| formula | space group | functional | Drude plasma energy (maximum over directions) [eV] |
|---|---|---|---|
| La₂PdZn | #160 | ML-r²SCAN+rVV10 | 3.08 |
| Ta₈Al₁₂Ag₉W₄C₆ | #107 | ML-DFT-r2SCAN | 3.56 |
| Ba4Pd3Au | I4/mmm | ML-DFT-r2SCAN | 3.59 |
| La₈Ir₃MgTe₄ | #166 | ML-r²SCAN+rVV10 | 2.61 |
| Y₉ScAl₁₂Ag₁₃Sn₃ | #44 | ML-DFT-r2SCAN | 3.17 |
| Pt₈Mn₂La | #12 | ML-DFT-r2SCAN | 2.75 |
| SrZnCu | P3m1 | ML-DFT-r2SCAN | 6.05 |
| V2Re | P42/mnm | ML-DFT-r2SCAN | 4.26 |
| Ti₄In₃Ga | #123 | ML-DFT-r2SCAN | 3.84 |
| Sb6FeS5 | C2/m | ML-DFT-r2SCAN | 1.31 |
| V₃PdSe | #63 | ML-DFT-r2SCAN | 2.40 |
| Ca₂NiB₁₀ | #55 | ML-DFT-r2SCAN | 1.56 |
| Mg₂FeCo | #123 | ML-DFT-r2SCAN | 4.13 |
| Th₃Nb₃As₁₂Se | #166 | ML-r²SCAN+rVV10 | 2.99 |
| Ca₃PdRh₃ | #12 | ML-r²SCAN+rVV10 | 3.50 |
| MgMoB₄ | #191 | ML-DFT-r2SCAN | 5.79 |
| Ca₂La₂In₄Cu₃Sn | #59 | ML-DFT-r2SCAN | 3.67 |
| Ni14AlGe | P4/mmm | ML-DFT-r2SCAN | 4.27 |
| La₂BIn | #123 | ML-DFT-r2SCAN | 3.81 |
| LaCr₂C₂ | #70 | ML-DFT-r2SCAN | 2.27 |
| Y3P2N | I4/mmm | ML-r²SCAN+rVV10 | 0.99 |
| Y7ZrCu9Si3Pt | P-62c | ML-DFT-r2SCAN | 3.00 |
| SrCaZr3 | Cmcm | ML-DFT-r2SCAN | 2.90 |
| MnPd5Zn2 | I4/mmm | ML-DFT-r2SCAN | 4.51 |